Compound & Space group & System & Functional & Remark & E(0/-) - E$_{VBM}$ [eV] \\
\hline
Mg2ZrO4 & C2/m & interstitial O & ML-r2SCAN with HSE06 band edges & further charges may be stable & 2.45 \\
CaAs & P-62m & interstitial H & ML-r2SCAN+rVV10 with HSE06 band edges & further charges may be stable & 0.01 \\